Estimated by a model fitted to DFT

ML-predicted r2SCAN+rVV10 predicts that P63/mcm Ta5N6(0001) on R-3c InF3(0001) (remark: this method failed a lab check: work of separation) has a work of separation of 3.38 J/m². ML-predicted r2SCAN+rVV10 predicts that Pbcn W2C(010) on I-42d AgGaSe2(101) (remark: this method failed a lab check: work of separation) has a work of separation of 2.43 J/m². ML-predicted r2SCAN+rVV10 gives P63/mmc Mg(0001) on R-3m Y2C(10-14) a work of separation of 1.28 J/m². ML-predicted r2SCAN+rVV10 predicts that the hexagonal scandium diboride (112̄0)/cubic iridium(110) interface has a work of separation of 4.84 J/m². ML-predicted r2SCAN+rVV10 predicts that the cerium(001)–niobium carbide (001) (rock salt structure) interface (remark: this method has passed no lab check, and failed one on pairs that react) has a work of separation of 2.37 J/m². ML-predicted r2SCAN+rVV10 predicts that the cubic thorium(IV) phosphide (110)/hexagonal cadmium selenide (112̄0) interface has a work of separation of 0.69 J/m². ML-predicted r2SCAN+rVV10 predicts that the cubic LaZn(110)/cubic tetrairon nitride (100) interface has a work of separation of 2.78 J/m². ML-predicted r2SCAN+rVV10 gives R-3m CsICl2(01-12) on P-1 Nb2Se9(010) a work of separation of 0.32 J/m². ML-predicted r2SCAN+rVV10 predicts that the tetragonal Mo₃B₂(100)/tetragonal ruthenium dioxide (100) interface has a work of separation of 4.09 J/m². ML-predicted r2SCAN+rVV10 predicts that P63/mcm Ta5N6(0001) on Im-3m Mo(111) has a work of separation of 3.48 J/m². ML-predicted r2SCAN+rVV10 predicts that the orthorhombic magnesium silicon nitride (010)/rhombohedral rhodium trifluoride (011̄2) interface has a work of separation of 2.71 J/m². ML-predicted r2SCAN+rVV10 predicts that the cobalt(0001)–yttrium diboride (101̄1) (aluminium diboride structure) interface (remark: this method has passed no lab check, and failed one on pairs that react) has a work of separation of 3.29 J/m². ML-predicted r2SCAN+rVV10 predicts that the cubic dititanium carbide (100)/cubic ScPd₃(100) interface has a work of separation of 3.31 J/m². ML-predicted r2SCAN+rVV10 predicts that the orthorhombic potassium sulfate (100)/trigonal MgAl₂C₂(0001) interface has a work of separation of 0.47 J/m². ML-predicted r2SCAN+rVV10 gives the orthorhombic Ti₆Ge₅(010)/tungsten(100) [Pm3̄n] interface a work of separation of 4.37 J/m². ML-predicted r2SCAN+rVV10 predicts that P42/mnm MoO2(100) on I4/mmm Pt2Si(100) has a work of separation of 1.09 J/m². ML-predicted r2SCAN+rVV10 gives the hexagonal molybdenum phosphide (101̄1)/orthorhombic tantalum monoboride (111) interface a work of separation of 4.24 J/m². ML-predicted r2SCAN+rVV10 predicts that the hexagonal cobalt(0001)/cubic LaPd₃(110) interface has a work of separation of 3.06 J/m². ML-predicted r2SCAN+rVV10 predicts that the hexagonal aluminum diboride (101̄2)/tetragonal AlInAs₂(001) [zincblende (100)] interface (remark: this method failed a lab check: work of separation) has a work of separation of 1.62 J/m². ML-predicted r2SCAN+rVV10 predicts that the hexagonal manganese antimonide (101̄0)/orthorhombic rhodium(III) oxide (001) interface (remark: this method failed a lab check: work of separation) has a work of separation of 2.3 J/m². ML-predicted r2SCAN+rVV10 predicts that the hexagonal molybdenum diselenide (0001)/rhombohedral barium hexafluorosilicate (112̄0) interface has a work of separation of 0.28 J/m². ML-predicted r2SCAN+rVV10 predicts that the hexagonal Pt₂Ge(101̄0)/cubic thallium bromide (110) interface (remark: this method failed a lab check: work of separation) has a work of separation of 0.84 J/m². ML-predicted r2SCAN+rVV10 predicts that C2/m NbTe2(10-1) on Cmcm ZrSi(010) has a work of separation of 1.02 J/m². ML-predicted r2SCAN+rVV10 predicts that the cubic zirconium carbide (100)/cubic calcium pyrotantalate (100) interface (remark: this method failed a lab check: work of separation) has a work of separation of 1.12 J/m². ML-predicted r2SCAN+rVV10 gives the cubic TbHg(110)/tetragonal silver aluminum selenide (101) interface (remark: this method failed a lab check: work of separation) a work of separation of 1.61 J/m². ML-predicted r2SCAN+rVV10 predicts that the cubic holmium arsenide (100)/cubic yttrium monoselenide (100) interface has a work of separation of 1.6 J/m². ML-predicted r2SCAN+rVV10 predicts that the cubic VTc(110)/orthorhombic scandium monogermanide (010) interface has a work of separation of 3.07 J/m². ML-predicted r2SCAN+rVV10 predicts that I4/mmm NbGa3(101) on P21/m In6S7(001) (remark: this method failed a lab check: work of separation) has a work of separation of 1.63 J/m². ML-predicted r2SCAN+rVV10 predicts that the thallium(0001)–palladium silicide (101̄1) (Fe2P structure) interface (remark: this method has passed no lab check, and failed one on pairs that react) has a work of separation of 1.59 J/m². ML-predicted r2SCAN+rVV10 predicts that the cubic PtSn₂(111)/orthorhombic indium monosulfide (100) interface (remark: this method failed a lab check: work of separation) has a work of separation of 0.46 J/m². ML-predicted r2SCAN+rVV10 predicts that the titanium disilicide (021) [Cmcm]/tetragonal tantalum arsenide (103) interface has a work of separation of 2.85 J/m². ML-predicted r2SCAN+rVV10 predicts that the cubic TiRe(110)/cubic TiW(110) [bcc (110)] interface has a work of separation of 6.41 J/m².